# ML estimates for real and hypothetical materials

Formula	Symmetry	Case	Method	Frequency below which heat is carried (90%) [cm-1]
antiperovskite K3OBr	-	T = 300 K	ML-r²SCAN+rVV10	233
Ba4MgMnSnO10	C2/c	at 300 K	ML-r²SCAN+U	173
Ca3GeNb2O9	P-3m1	T = 300 K	ML-r²SCAN+U	353
Ca2BrIF2	P4mm	T = 300 K	ML-r²SCAN	240
MoInO4	P-1	T = 300 K	ML-r²SCAN	201
PbCaN2	Pna21	T = 300 K	ML-r²SCAN	117
BeCs2O2	P21/c	T = 300 K	ML-r²SCAN	174
CaBa2Te3	P-3m1	T = 300 K	ML-r²SCAN+rVV10	86
PdSi4As4	P1	T = 300 K	ML-r²SCAN	108
TiLa2O5	Pmma	T = 300 K	ML-r²SCAN	305
Sr3SiO5	P63mc	T = 300 K	ML-r²SCAN	202
La3OAsS2	C2/m	T = 300 K	ML-r²SCAN	110